| Compound | Space group | Theory | Predicted bandgap [eV] |
|---|---|---|---|
| Cu2VMgTe4 | I-4 | ML-DFT-HSE06 | 0.05 |
| barium titanium oxide (Ba2Ti3O8) | P4bm, tetragonal | ML-DFT-HSE06 | 4.54 |